Formula; Symmetry; Theory; Imaginary part of the interband dielectric function at 2 eV
tetragonal Ba2LuAg3O6; #123; ML-r2SCAN meta-GGA; 0.84